Estimated by a model fitted to DFT

SiC, interstitial Ta atoms in the 0 charge state, 3C; surrogate r2SCAN; long-range migration barrier: 1.56 eV